Li2Cd3O4 in R-3m, No. 166, lithium self-interstitial (Li_i) by ML-r2SCAN with HSE06 band edges (remark: further charges may be stable) → transition level ε(−1/0) measured from the VBM 2.3 eV